Neural-network predictions for real and hypothetical materials:

## NiAl(110)/single-layer α-In2Se3 (octahedral In down)
ML-r2SCAN+rVV10 with HSE06 band edges results
remark: this method failed a lab check
n-type barrier height: -0.15 eV

## Rh(110)/single-layer Bi2Se3
ML-r2SCAN+rVV10 with HSE06 band edges results
remark: this method failed a lab check
n-type barrier height: -0.49 eV

## Sb(01-12)/single-layer ZrS2
ML-r2SCAN+rVV10 with HSE06 band edges results
remark: this method failed a lab check
n-type barrier height: 0.27 eV

## In(001)/single-layer MoSSe (S side down)
ML-r2SCAN+rVV10 with HSE06 band edges results
remark: this method failed a lab check
n-type barrier height: 0.26 eV

## monolayer PdSe2 on Ni(111)
ML-r2SCAN+rVV10 with HSE06 band edges results
remark: this method failed a lab check
n-type barrier height: 1.03 eV

## Re(10-10)/single-layer GeS
ML-r2SCAN+rVV10 with HSE06 band edges results
remark: this method failed a lab check
n-type barrier height: 0.81 eV

## ZrN(100)/single-layer GaS
ML-r2SCAN+rVV10 with HSE06 band edges results
remark: this method failed a lab check
n-type barrier height: 0.43 eV

## Ni(100)/single-layer PdS2
ML-r2SCAN+rVV10 with HSE06 band edges results
remark: this method failed a lab check
n-type barrier height: 0.80 eV

## Hf(0001)/single-layer WS2
ML-r2SCAN+rVV10 with HSE06 band edges results
remark: this method failed a lab check
n-type barrier height: 0.83 eV

## Zn(0001)/single-layer PtTe2
ML-r2SCAN+rVV10 with HSE06 band edges results
remark: this method failed a lab check
n-type barrier height: 0.60 eV

## NbN(100)/single-layer MoSSe (Se side down)
ML-r2SCAN+rVV10 with HSE06 band edges results
remark: this method failed a lab check
n-type barrier height: 0.35 eV

## monolayer BiOI on VN(100)
ML-r2SCAN+rVV10 with HSE06 band edges results
remark: this method failed a lab check
n-type barrier height: -0.51 eV

## TiS2/single-layer MoSi2N4
ML-r2SCAN+rVV10 with HSE06 band edges results
remark: this method failed a lab check
n-type barrier height: 1.94 eV

## TaSe2/single-layer TiS3
ML-r2SCAN+rVV10 with HSE06 band edges results
remark: this method failed a lab check
n-type barrier height: 0.79 eV

## ZrC(100)/single-layer WSi2N4
ML-r2SCAN+rVV10 with HSE06 band edges results
remark: this method failed a lab check
n-type barrier height: 0.73 eV

## monolayer phosphorene on V(110)
ML-r2SCAN+rVV10 with HSE06 band edges results
remark: this method failed a lab check
n-type barrier height: 0.71 eV

## Nb2CS2/single-layer GaTe
ML-r2SCAN+rVV10 with HSE06 band edges results
remark: this method failed a lab check
n-type barrier height: 1.74 eV

## Cd(10-10)/single-layer PtSe2
ML-r2SCAN+rVV10 with HSE06 band edges results
remark: this method failed a lab check
n-type barrier height: 0.68 eV

## Mo(111)/single-layer SnSe2
ML-r2SCAN+rVV10 with HSE06 band edges results
remark: this method failed a lab check
n-type barrier height: 0.34 eV

## Co(0001)/single-layer PdSe2
ML-r2SCAN+rVV10 with HSE06 band edges results
remark: this method failed a lab check
n-type barrier height: 1.05 eV

## Co(0001)/single-layer MoSi2N4
ML-r2SCAN+rVV10 with HSE06 band edges results
remark: this method failed a lab check
n-type barrier height: 0.40 eV

## CuZn(110)/single-layer ZrNCl
ML-r2SCAN+rVV10 with HSE06 band edges results
remark: this method failed a lab check
n-type barrier height: 0.26 eV

## monolayer antimonene on TaN(110)
ML-r2SCAN+rVV10 with HSE06 band edges results
remark: this method failed a lab check
n-type barrier height: 0.89 eV

## Td-WTe2/single-layer WSi2N4
ML-r2SCAN+rVV10 with HSE06 band edges results
remark: this method failed a lab check
n-type barrier height: 1.58 eV